Estimated by a model fitted to DFT

ML-estimated r2SCAN+rVV10 run on orthorhombic CuTe(001) on tetragonal TaTe4(100) finished: work of separation = 0.25 J/m²
ML-estimated r2SCAN+rVV10 run on tetragonal Sr2Nb5O9(001) on tetragonal BaCu2O2(001) (remark: this method failed a lab check: work of separation) finished: work of separation = 1.96 J/m²
ML-estimated r2SCAN+rVV10 run on P6222 TaGe2(10-10) on F-43m BAs(110) (remark: this method failed a lab check: work of separation) finished: work of separation = 2.52 J/m²
ML-estimated r2SCAN+rVV10 run on hexagonal MnTe(0001) on tetragonal LuVO4(100) finished: work of separation = 0.32 J/m²
ML-estimated r2SCAN+rVV10 run on MAX-phase Zr2InN(0001) on tetragonal RbN3(112) (remark: this method failed a lab check: work of separation) finished: work of separation = 0.85 J/m²
ML-estimated r2SCAN+rVV10 run on Rh(001) on Ta2C(01−12) (anti-CdI2 structure) (remark: this method has passed no lab check, and failed one on pairs that react) finished: work of separation = 5.01 J/m²
ML-estimated r2SCAN+rVV10 run on α-MoB(001) on fcc Au(110) finished: work of separation = 2.58 J/m²
ML-estimated r2SCAN+rVV10 run on cubic Ti2C(100) on tetragonal Ba2PbO4(001) (remark: this method failed a lab check: work of separation) finished: work of separation = 3.83 J/m²
ML-estimated r2SCAN+rVV10 run on orthorhombic YGe(001) on tetragonal Mo5Si3(101) finished: work of separation = 2.91 J/m²
ML-estimated r2SCAN+rVV10 run on Aem2 Ta3S2(010) on P63mc ZnO(11-20) (remark: this method failed a lab check: work of separation) finished: work of separation = 0.43 J/m²
ML-estimated r2SCAN+rVV10 run on Pmmn Cu3Sn(100) on I-42d CuInSe2(101) (remark: this method failed a lab check: work of separation) finished: work of separation = 0.95 J/m²
ML-estimated r2SCAN+rVV10 run on tetragonal CuGaS2(101) on cubic AlP(110) finished: work of separation = 0.9 J/m²
ML-estimated r2SCAN+rVV10 run on fcc Pd(100) on tetragonal Nb21S8(110) finished: work of separation = 4.71 J/m²
ML-estimated r2SCAN+rVV10 run on rock-salt KH(110) on PbFCl-type LaSF(001) finished: work of separation = 0.46 J/m²
ML-estimated r2SCAN+rVV10 run on L12 VIr3(100) on hexagonal NbB2(0001) finished: work of separation = 6.7 J/m²
ML-estimated r2SCAN+rVV10 run on cubic YMg(100) on hexagonal YB2(10-11) finished: work of separation = 2.23 J/m²
ML-estimated r2SCAN+rVV10 run on Sr(111) on TiAl-ended Ti3AlC(111) (antiperovskite structure) (remark: this method has passed no lab check, and failed one on pairs that react) finished: work of separation = 1.66 J/m²
ML-estimated r2SCAN+rVV10 run on C15 NdMg2(110) on tetragonal Nb5Te4(110) finished: work of separation = 1.41 J/m²
ML-estimated r2SCAN+rVV10 run on trigonal TiTe2(0001) on hexagonal Tb(0001) finished: work of separation = 2.05 J/m²
ML-estimated r2SCAN+rVV10 run on NiAl(110)/NaF(001) (remark: this method failed a lab check: a work of adhesion's change between two substrates) finished: work of separation = 0.45 J/m²
ML-estimated r2SCAN+rVV10 run on trigonal SrGeTeO6(0001) on trigonal GeO2(10-10) finished: work of separation = 0.88 J/m²
ML-estimated r2SCAN+rVV10 run on Fm-3m KF(100) on Cmcm InPO4(011) finished: work of separation = 0.55 J/m²
ML-estimated r2SCAN+rVV10 run on cubic TiRu(100) on chalcopyrite AgGaTe2(101) (remark: this method failed a lab check: work of separation) finished: work of separation = 2.6 J/m²
ML-estimated r2SCAN+rVV10 run on I-43d Cu15Si4(110) on P213 RuGe(110) (remark: this method failed a lab check: work of separation) finished: work of separation = 2.83 J/m²
ML-estimated r2SCAN+rVV10 run on C49 ZrSi2(001) on tetragonal TiAl3(001) finished: work of separation = 3.11 J/m²
ML-estimated r2SCAN+rVV10 run on CrB-type NiB(010) on hexagonal Cr2AlC(10-10) finished: work of separation = 2.05 J/m²
ML-estimated r2SCAN+rVV10 run on cubic FeRh(110) on cubic ScAl3(100) finished: work of separation = 3.66 J/m²
ML-estimated r2SCAN+rVV10 run on I4/mcm CuAl2(110) on R-3c Ga2O3(01-12) (remark: this method failed a lab check: work of separation) finished: work of separation = 2.08 J/m²
ML-estimated r2SCAN+rVV10 run on cubic NiAl(110) on cubic ScPt3(110) finished: work of separation = 4.47 J/m²
ML-estimated r2SCAN+rVV10 run on Ni(111) on MgB2(10−11) (aluminium diboride structure) (remark: this method has passed no lab check, and failed one on pairs that react) finished: work of separation = 4.08 J/m²
ML-estimated r2SCAN+rVV10 run on Ce(111)/ZrO2-terminated BaZrO3(001) (remark: this method failed a lab check: a work of adhesion's change between two substrates) finished: work of separation = 1.58 J/m²
ML-estimated r2SCAN+rVV10 run on P4/mmm CuAu(001) on P-4m2 AlInAs2(100) [zincblende (110)] (remark: this method failed a lab check: work of separation) finished: work of separation = 2.11 J/m²